formula, symmetry, system, method, remark, result
ordered NiS0.75Te0.25, P2_1/m, -, ML-r2SCAN meta-GGA, -, mean linear thermal expansion at 300 K 13.2 ppm/K
TiV2MoO10, Pc, -, ML-r²SCAN+rVV10, -, hole mass 3.5 m_e
Yb2Cd2As3, P-62m, -, ML-r²SCAN+rVV10, -, plasma frequency 0.84 eV
CeRhAl, C2/m, "neutral Rh vacancy, Rh-rich", ML-r2SCAN meta-GGA, -, formation energy 2.50 eV
MgAg on In2AsP(110), -, -, ML-r2SCAN meta-GGA, -, interface energy 0.27 J/m²
Na2SrSiSe4, P4mm, -, ML-r2SCAN meta-GGA, -, electronic permittivity by r2SCAN 4.69
Mn2TaO6, C2, -, ML-r²SCAN+rVV10, -, predicted band gap 0.43 eV
amorphous B60Sr40 oxide, -, -, ML-r²SCAN+rVV10, a learned potential made the glass, density 3.41 g/cm³
doubly ordered perovskite NaNdMnWO6, -, -, ML-r2SCAN meta-GGA, -, shear modulus 58 GPa
I-42d CuAlTe2(001) with an I4/m Ti5Se4(100) overlayer, -, -, ML-r²SCAN+rVV10 with HSE06 band edges, this method failed a lab check, electron barrier 1.19 eV
Cu, Fm-3m, dilute-limit Se incorporation, ML-r2SCAN meta-GGA, -, heat of solution from its element 0.71 eV
FrKGd12Sc12Te30, Cm, -, ML-r²SCAN+rVV10, -, formation energy -1.51 eV/atom
LiCa4NpVSi2O14, Pnma, -, ML-r2SCAN meta-GGA, -, predicted band gap 1.99 eV
BaSi2O5, C2, "migration of the barium vacancy, ion charge: 2, path: the easiest", ML-r²SCAN on a learned potential's paths, -, migration barrier 1.74 eV
YVN2, C2/m, -, ML-r2SCAN meta-GGA, -, formation energy -1.51 eV/atom
KInBr3, P-3, "selenium incorporated on the bromine sublattice, in the growth environment that most promotes this defect", ML-r²SCAN+rVV10 with HSE06 band edges, further charges may be stable, formation energy with Fermi level in mid gap 1.10 eV
Ir(110) contact to single-layer TiS3, -, -, ML-r²SCAN+rVV10 with HSE06 band edges, this method failed a lab check, electron barrier 0.19 eV
"CaHfO3–SrSnO3 heterointerface, coherently strained to (001)-oriented Ba0.5Ca0.5Sn0.75Ti0.25O3", -, -, an ML model of a dielectric-dependent hybrid with spin–orbit coupling, this method failed a lab check, electron barrier from the first layer into the second -2.61 eV
CdAl2SnN4, Pc, palladium incorporated on the aluminum sublattice, "an ML model of the study of a defect (r²SCAN+rVV10, against HSE06's band edges)", further charges may be stable, "defect's formation energy in mid-gap, under the growth that favours it 5.53 eV"
Ca4InFe4NiIr, P2, -, ML-r2SCAN meta-GGA, -, predicted band gap 0.00 eV
Wadsley–Roth Nb9VO25, -, "vacancy on the oxygen sublattice, in the growth environment that most promotes this defect", ML-r²SCAN with HSE06 band edges, further charges may be stable, formation energy with Fermi level in mid gap -1.19 eV
"GaAs0.1875Sb0.8125–Al0.8125Ga0.1875Sb heterointerface, coherently strained to (001)-oriented In0.25Al0.75Sb", -, -, ML-HSE06 with spin–orbit coupling, this method failed a lab check, hole barrier from the first layer into the second 0.41 eV
Sr3SnOSe4, Pca21, -, ML-r2SCAN meta-GGA, -, hole mass 1.88 m_e
Ti2NbRh3(0 0 1) surface, I4/mmm, -, ML-r2SCAN meta-GGA, -, work function 3.94 eV